rhombohedral Sb2TeSe2(0001) with a cubic RbI(110) overlayer / ML-r2SCAN+rVV10 with HSE06 band edges / VBO (RbI relative to Sb2TeSe2) -1.10 eV
cubic BaSnO3(110) with a cubic K3OI(100) overlayer, coincidence cell 2 / ML-r2SCAN+rVV10 with HSE06 band edges / VBO (K3OI relative to BaSnO3) 2.02 eV
monoclinic ZnV2O6(001) with a tetragonal MgAs4(100) overlayer / ML-r2SCAN+rVV10 with HSE06 band edges / VBO (MgAs4 relative to ZnV2O6) 2.63 eV
cubic ScPtSb(110) with a cubic Si(110) overlayer / ML-r2SCAN+rVV10 with HSE06 band edges / VBO (Si relative to ScPtSb) -0.64 eV
cubic InAs(111)A with a cubic CaSe(100) overlayer / ML-r2SCAN+rVV10 with HSE06 band edges / VBO (CaSe relative to InAs) -1.32 eV
cubic LiF(100) with an orthorhombic CaNb2O6(010) overlayer / ML-r2SCAN+rVV10 with HSE06 band edges / VBO (CaNb2O6 relative to LiF) 2.00 eV
tetragonal Sr4As2O(001) with an orthorhombic SrIn2O4(101) overlayer / ML-r2SCAN+rVV10 with HSE06 band edges / VBO (SrIn2O4 relative to Sr4As2O) -3.04 eV
hexagonal MoTe2(0001) with a monoclinic Y2SiO5(20-1) overlayer, coincidence cell 2 / ML-r2SCAN+rVV10 with HSE06 band edges / VBO (Y2SiO5 relative to MoTe2) -2.24 eV
SiO2(001) (P41212) with an orthorhombic SrZnO2(001) overlayer / ML-r2SCAN+rVV10 with HSE06 band edges / VBO (SrZnO2 relative to SiO2) 2.11 eV
rhombohedral NaInS2(10-14) with a hexagonal SrAgP(0001) overlayer / ML-r2SCAN+rVV10 with HSE06 band edges / VBO (SrAgP relative to NaInS2) 2.85 eV
hexagonal MoSe2(0001) with a tetragonal Sr3Ti2O7(001) overlayer / ML-r2SCAN+rVV10 with HSE06 band edges / VBO (Sr3Ti2O7 relative to MoSe2) 0.03 eV
P4/nmm LiOH(001) on Aea2 Si2CN4(100) / ML-r2SCAN+rVV10 with HSE06 band edges / VBO (LiOH relative to Si2CN4) -1.07 eV
monoclinic HfSe3(101) with an orthorhombic Al2TiO5(010) overlayer / ML-r2SCAN+rVV10 with HSE06 band edges / VBO (Al2TiO5 relative to HfSe3) -3.70 eV
cubic YPtSb(110) with a cubic NaCl(110) overlayer, coincidence cell 3 / ML-r2SCAN+rVV10 with HSE06 band edges / VBO (NaCl relative to YPtSb) -5.28 eV
orthorhombic RuAl2(101) with a rhombohedral MoS2(0001) overlayer / ML-r2SCAN+rVV10 with HSE06 band edges / VBO (MoS2 relative to RuAl2) -0.91 eV
Fmmm Rb2P3(111) on I-4 BPO4(100) / ML-r2SCAN+rVV10 with HSE06 band edges / VBO (Rb2P3 relative to BPO4) 7.04 eV
cubic BaSnO3(100) with a cubic K2PdCl6(111) overlayer / ML-r2SCAN+rVV10 with HSE06 band edges / VBO (K2PdCl6 relative to BaSnO3) -0.83 eV
tetragonal Zr3GeO8(001) with a trigonal La2O3(0001) overlayer / ML-r2SCAN+rVV10 with HSE06 band edges / VBO (La2O3 relative to Zr3GeO8) 0.89 eV
cubic BaSnO3(110) with a cubic Mg3P2(110) overlayer, coincidence cell 2 / ML-r2SCAN+rVV10 with HSE06 band edges / VBO (Mg3P2 relative to BaSnO3) 2.44 eV
cubic NdPdBi(110) with a cubic CaS(100) overlayer, coincidence cell 2 / ML-r2SCAN+rVV10 with HSE06 band edges (remark: 4f levels left out) / VBO (CaS relative to NdPdBi) -2.76 eV
cubic MgSe(100) with a trigonal ZrSe2(0001) overlayer / ML-r2SCAN+rVV10 with HSE06 band edges / VBO (ZrSe2 relative to MgSe) -0.38 eV
orthorhombic MgB7(001) with a cubic NaBr(100) overlayer / ML-r2SCAN+rVV10 with HSE06 band edges / VBO (NaBr relative to MgB7) -2.68 eV
cubic Ge(100) with a rhombohedral KLaS2(10-14) overlayer, coincidence cell 2 / ML-r2SCAN+rVV10 with HSE06 band edges / VBO (KLaS2 relative to Ge) -2.57 eV
tetragonal SnO2(110) with a cubic SrCl2(111) overlayer, coincidence cell 2 / ML-r2SCAN+rVV10 with HSE06 band edges / VBO (SrCl2 relative to SnO2) 0.25 eV
rhombohedral RbHoS2(0001) with an orthorhombic Ta3N5(110) overlayer / ML-r2SCAN+rVV10 with HSE06 band edges (remark: 4f levels left out) / VBO (Ta3N5 relative to RbHoS2) -2.01 eV
R-3c AlF3(11-20) on P-4m2 InGaAs2(100) [zincblende (110)] / ML-r2SCAN+rVV10 with HSE06 band edges / VBO (AlF3 relative to InGaAs2) -7.18 eV
C2/m Al2O3(100) on Fm-3m CsF(100) / ML-r2SCAN+rVV10 with HSE06 band edges / VBO (Al2O3 relative to CsF) 1.40 eV
I4/mmm La2O2Te(101) on Pnma La2TiO5(100) / ML-r2SCAN+rVV10 with HSE06 band edges / VBO (La2O2Te relative to La2TiO5) 2.61 eV
Fd-3m ZnRh2O4(111) on P4mm BaTiO3(210) / ML-r2SCAN+rVV10 with HSE06 band edges / VBO (ZnRh2O4 relative to BaTiO3) 0.64 eV
tetragonal InGaP2(112) [zincblende (110)] with a trigonal BaZnO2(0001) overlayer / ML-r2SCAN+rVV10 with HSE06 band edges / VBO (BaZnO2 relative to InGaP2) -1.48 eV
orthorhombic Ag2SeO4(001) with a rhombohedral MoS2(0001) overlayer / ML-r2SCAN+rVV10 with HSE06 band edges / VBO (MoS2 relative to Ag2SeO4) 0.94 eV
monoclinic LaVO4(001) with a cubic CaS(100) overlayer / ML-r2SCAN+rVV10 with HSE06 band edges / VBO (CaS relative to LaVO4) 2.85 eV